Approximate values from a learned model for materials that may not exist (not calculations).

We ran ML-r²SCAN on HfFeIrGa [F-43m, No. 216] and found that its R(450 nm) is 45.1 %.
When ordered Nb0.5Ta0.5Rh7 [Cmmm, No. 65] is calculated with ML-r²SCAN, the interband part of Im ε(ω) at a photon energy of 0.75 eV is 114.
When V3Sb(AsO4)6 [P1, No. 1] is calculated with ML-r²SCAN shifted to the HSE06 gap, the static index of refraction (electronic only) is 1.95.
We ran ML-r²SCAN on Hf10Mn5Zn5Ru2N3 [Cmmm, No. 65] and found that its spectral extent of optical hyperbolicity is 0.000 eV.